Q: What does ML-r²SCAN+rVV10 shifted to the HSE06 gap give for monoclinic C6H4F2CuN2S in P2_1/m, #11?
A: The η_max of an ideal 0.5 μm thick solar cell (direct transitions only) is 2.6 %.